These calculated values have been blurred a little, so none is exact.

The value we adopt for the approximate HSE06 E_bind (As_Si• + B_Si′ → (As_Si-B_Si)×, positive if bound) of the As–B complex (AsSi–BSi) in diamond cubic Si (Fd-3m, cubic) is about -0.46 eV.
The approximate r2SCAN+rVV10 with HSE06 band edges Schottky barrier height for electrons for hexagonal MnBi(10-10)/orthorhombic Sc2Te3(001) (remark: this method failed a lab check: a barrier's change between two metals on one substrate) is about 0.30 eV.
The approximate r2SCAN result for the E_mig for 3D diffusion of Hf diffusing interstitially in garnet Y3Al5O12 (2+ charge state) is about 2.19 eV.
Property: CBM of In0.9375Ga0.0625As0.5P0.5 relative to InAs0.125P0.875; system: the InAsP (P content 87.5%)/In0.9375Ga0.0625As0.5P0.5 heterojunction on InP(110); approximate HSE06 with spin–orbit coupling value: -0.2 eV.
The short answer is that the approximate HSE06 E_bind (Fermi level at the conduction band minimum, positive if bound) for the N–H complex (N_O–H_i) in cubic In2O3 is about 1.1 eV.
With the approximate r2SCAN functional, the segregation free energy at grain boundaries (ΔF_seg) for Mn in Mo at 800 K works out to -0.14 eV.
Applied to the vacancy–H complex (v_C–H_i) in 4H-SiC, approximate HSE06 gives the E_bind (v_C• + H_i′ → (v_C-H_i)×, positive if bound) as about 2.43 eV.
Note on the 2D heterostructure MoSeTe/HfS2 (remark: unreliable, as it has next to no gap; this method failed a lab check: barrier for holes): VBM of HfS2 relative to MoSeTe with approximate r2SCAN+rVV10 with HSE06 band edges is -2.0 eV.
The approximate r2SCAN data give the lowest energy found at a separation of 3.62 Å relative to the nearest-neighbor pair (charge state +1) for a defect pair of a vanadium atom occupying a Si lattice site and a missing C atom in 4H-SiC as about 1.88 eV.
The approximate r2SCAN with HSE06 band edges data give the Schottky barrier height for holes for the YRh5/ZnSe(001) interface (remark: this method failed its lab check) as about 1.32 eV.
Note that the approximate r2SCAN vacancy–solute binding energy (positive values indicate attraction) for diffusion of Rh-site Cr via Rh vacancies in fcc Rh is -0.1 eV.
Next is a substitutional Be impurity (Al or In site) at the In0.5Al0.5As/InP(001) interface (1.43×10¹⁴ per cm²), where approximate r2SCAN puts the solute energy within In0.5Al0.5As referenced to that within InP at -0.12 eV.
